Crystal & Symmetry & Case & Functional & Remark & Result \\
\hline
CaTi₂O₅ & Pbam, No. 55 & hydrogen interstitial & ML-DD-RSH-CAM & further charges may be stable & E(0/−1) - E_VBM 4.99 eV \\
LuSi on α-Ga2O3(0001) & - & - & ML-r2SCAN with HSE06 band edges & this method failed a lab check & E_c − E_F at the interface -0.05 eV \\
LaSc₃Te₆ & P2₁/m, No. 11 & interstitial tellurium (Teᵢ) diffusion, path: the easiest & ML-HSE06 on a learned potential's paths & - & migration energy ΔE_m 0.39 eV \\
P63/mmc MoTe2(0001) on Cmcm CaPtO3(110) & - & - & ML-r2SCAN+rVV10 with HSE06 band edges & - & valence-band edge of MoTe₂ above that of CaPtO₃ 0.41 eV \\
Y₂InCo₃Ag₂Sn₇ & P3m1, No. 156 & - & ML-r2SCAN+rVV10 & - & bulk elastic modulus 89 GPa \\
Ca2Ag3Ga4Al & P-4m2 & - & ML-DFT-r2SCAN & - & free-carrier plasma frequency 5.80 eV \\
a-Sn₀.₄₂Ga₀.₃₈Si₀.₂O₁.₈₁ & - & - & ML-r2SCAN with HSE06's shift & a learned potential made the glass; this method failed a lab check & estimated E_Tauc 3.01 eV \\
Rb₃GeTe₃ & C2/m, No. 12 & - & ML-r2SCAN+rVV10 & - & modulus of elasticity in shear 8.8 GPa \\
BaCu₂Sb₅ & Immm, No. 71 & - & ML-DFT-r2SCAN & - & modulus of elasticity in shear 17.7 GPa \\
BeGa₂Cu₁₇Ir₄ & C2/m, No. 12 & - & ML-DFT-r2SCAN & - & free-carrier plasma frequency 4.14 eV \\
a-TiAlYPbOxNy (Ti:Al:Y:Pb = 64:16:10:10, O:N = 76:24) & - & - & ML-r2SCAN with HSE06's shift & a learned potential made the glass; this method failed a lab check & estimated E_Tauc 3.29 eV \\
Ba₂In₁₃Pd₁₀(110) surface & I4₁/amd, No. 141 & - & ML-DFT-r2SCAN & - & E_ads(N) from r2SCAN 0.67 eV \\
Y(0001)/rock salt-type KBr(001) interface & - & - & ML-r2SCAN+rVV10 & this method failed a lab check & ideal work of separation 0.41 J/m² \\
pyrochlore cadmium pyroniobate & - & - & ML-DFT-r2SCAN & - & electronic contribution to the dielectric constant from r2SCAN 5.77 \\
NaBe₄H₃(BH₄)₆(101) surface & P4̄, No. 81 & - & ML-DFT-r2SCAN & - & surface energy 0.06 J/m² \\
Ir₃PtIn₄ & P4/mmm, No. 123 & - & ML-DFT-r2SCAN & - & modulus of elasticity in shear 59 GPa \\